Predictions of a model fitted to DFT for known or invented materials (not calculations):

With ML-DFT (r2SCAN), we obtain for a-Al–W–P (48 at.% Al, 45 at.% W and 7 at.% P) (remark: a learned potential made the glass) a formation energy of 0.07 eV/atom.